Within ML-r2SCAN+rVV10, amorphous As32Ge21P13Te34 (remark: a learned potential made the glass) is found to have a density of 5.00 g/cm³.
amorphous 57.8GeO2-26.6HfO2-12.7P2O5-2.9Bi2O3 (mol%) was studied in ML-r2SCAN+rVV10 (remark: a learned potential made the glass), where its density equals 4.75 g/cm³.
amorphous 61.9BaO-29La2O3-9GeO2 (mol%) was studied in ML-r2SCAN+rVV10 (remark: a learned potential made the glass), where its density equals 5.70 g/cm³.
amorphous 63SiO2-15.1B2O3-13.7In2O3-8.2Ta2O5 (mol%) was studied in ML-r2SCAN+rVV10 (remark: a learned potential made the glass), where its density equals 3.79 g/cm³.
amorphous 27.9Ga2O3-27.1In2O3-45SnO2 (mol%) was studied in ML-r2SCAN+rVV10 (remark: a learned potential made the glass), where its density equals 6.30 g/cm³.
amorphous Ge9P8Se83 was studied in ML-r2SCAN+rVV10 (remark: a learned potential made the glass), where its density equals 4.08 g/cm³.
Within ML-r2SCAN, amorphous Cu34B46C13Co7 (remark: a learned potential made the glass) is found to have a density of 6.36 g/cm³.
amorphous 57BaO-43SrO (mol%) was studied in ML-r2SCAN+rVV10 (remark: a learned potential made the glass), where its density equals 5.08 g/cm³.
amorphous As22Ge32Se46 was studied in ML-r2SCAN+rVV10 (remark: a learned potential made the glass), where its density equals 4.57 g/cm³.
Within ML-r2SCAN+rVV10, amorphous 65HfO2-25Al2O3-10GeO2 (mol%) (remark: a learned potential made the glass) is found to have a density of 7.02 g/cm³.
Within ML-r2SCAN+rVV10, amorphous Bi38Se50Te12 (remark: a learned potential made the glass) is found to have a density of 6.43 g/cm³.
Within ML-r2SCAN+rVV10, amorphous Hf62P20Ti15Sc3 oxide (remark: a learned potential made the glass) is found to have a density of 6.83 g/cm³.